Estimates, from a fitted model

ML-estimated energy gap [electron volts]
Al2SSe2 is 3.4
NaInGa0.06Te1.94 (sodium indium gallium telluride) is 1.5
SrZn0.8Cu0.2O2 (strontium zinc copper oxide) (Pnma) is 2.5
Zn6Pd4SeO13 is 1.7
Rb2Sn2Ba3Se6.8Te1.2 is 1.9
Sn0.9Ge0.1Se is 0.8
CeYV2O8 (cerium yttrium vanadium oxide) is 2.3
Mo0.99Pd0.01Se2 is 1.4
Ca0.5Pb0.5TeCO5 is 3.9
Pb0.8Ga0.2Te (lead gallium telluride) is 0.41
Sr0.91Ge0.09S is 3.5
Cs2KSbF6 is 5.2
Rb4Zr3S15 (rubidium zirconium sulfide) is 2.5
BeC2I8Tl4 is 2.4
CuIn0.95Bi0.05S2 (copper indium bismuth sulfide) is 1.5
Al0.2In0.8Sb (aluminum indium antimonide) (P6_3mc) is 0.57
Rb3.88Cs0.12GeO4 is 4.1
CsNb2P0.4Cl0.6Se10 is 1.3
Ga1.77Cu0.23S2.95 (gallium copper sulfide) is 2.6
AgSSeSm (Pbca) is 1.9
CsMgCuF6 (cesium magnesium copper fluoride) is 3.0
AlFeO2.9Se0.1 is 2.4
Ba1.18Sr0.001ClI0.819 is 3.9
CsRbF2 is 9.8
Ba2Zn2Sb2O is 0.76
Mg0.02Ba0.98Fe2S2.76Se0.2 is 0.23
Na1.25K0.75PtI6O18 is 2.5
CuGa0.8Cr0.2O2 (copper gallium chromium oxide) (R-3m) is 2.7
Rb3Er2Br9 (rubidium erbium bromide) is 5.0
CuAg2Cl4 (copper silver chloride) is 1.9
Y0.12In1.88Co3S2 (yttrium indium cobalt sulfide) is 0.42
WMo2S5.5Se0.5 (P3m1) is 1.8